Machine-learning estimates for possibly hypothetical materials (not first-principles results):

Calculations on amorphous Si54La24Al22 oxide with ML-r2SCAN (remark: a learned potential made the glass) yield a ΔE_f of -3.18 eV per atom.
Calculations on amorphous Al₃₀.₁Sr₈.₇Ti₂.₅O₅₈.₈ with ML-r2SCAN (remark: a learned potential made the glass) yield a ΔE_f of -3.18 eV per atom.
With ML-r²SCAN+D3, we obtain for amorphous AsSbSe (atomic ratio As:Sb:Se = 54:31:15) (remark: a learned potential made the glass) a ΔE_f of 0.03 eV per atom.
With ML-r²SCAN+D3, we obtain for amorphous ZnAs (atomic ratio Zn:As = 86:14) (remark: a learned potential made the glass) a ΔE_f of -0.89 eV per atom.